These notes report only estimates from a machine-learned model of what the named methods would give, not calculations or measurements. Some random noise has been added.

ML-estimated HSE06 | a barium atom occupying a zinc lattice site paired with a palladium atom occupying a zinc lattice site (Ba_Zn–Pd_Zn) in B4 ZnO | binding energy of the complex (positive if bound) for neutral defects | about 1.0 eV
For a pair made of a Ni interstitial defect and Bi on the O site in rutile TiO2 (P42/mnm, tetragonal), ML-estimated HSE06 gives the association energy for neutral defects (isolated defects minus complex) as 2.10 eV.
The ML-estimated HSE06 value of the pair binding strength (energy by which the neutral pair lies below its separate neutral constituents) for a single lithium atom replacing Mo immediately neighbouring a single sulfur adatom in monolayer MoS<sub>2</sub> is about 1.31 eV.
The ML-estimated HSE06 functional places the binding energy Eb (neutral defects, energy released on pairing) for the S_Te–As_Cd complex in zinc-blende cadmium telluride at about -0.22 eV.
Modelling the complex formed by sodium at the titanium position and bismuth at the titanium position in anatase (TiO2) with ML-estimated HSE06, one finds that the E_bind for neutral defects (isolated defects minus complex) is about 3.0 eV.
Based on ML-estimated HSE06, the binding energy (positive if bound) for neutral defects for the Re–Na complex (Re_Ga–Naᵢ) in beta-Ga₂O₃ (C2/m, monoclinic) is estimated at -0.1 eV.
With exchange and correlation described by ML-estimated HSE06, the binding energy (positive if they attract) (between neutral defects) for the complex formed by substitutional B on the Ga site and substitutional Ti on the Ga site (B_Ga–Ti_Ga) in zinc-blende gallium(III) arsenide is about 0.32 eV.
Applied to the B_Al–Ga_Al complex in zinc-blende AlAs, ML-estimated HSE06 gives the binding energy (positive if they attract) (between neutral defects) as 0.8 eV.
The ML-estimated HSE06 number for the pair binding energy (neutral defects, positive if bound) of a nearest-neighbor Si_Ge–Sb_O pair in α-quartz germania is about -1.0 eV.
With the ML-estimated HSE06 functional, the complex binding energy (neutral pair from neutral constituents, > 0 is attractive) for a vacancy of O next to interstitial Mo in Cu2O (Pn-3m) works out to about 1.3 eV.
ML-estimated HSE06 | substitutional zinc on the indium site next to an interstitial vanadium atom in bixbyite indium oxide | pairing energy for neutral pair from neutral constituents (> 0 is attractive) | about 4.0 eV
Entry for V_Ga–F_Sb in zinc-blende gallium antimonide: ML-estimated HSE06 E_bind (> 0 is attractive) for neutral defects = 2.1 eV.
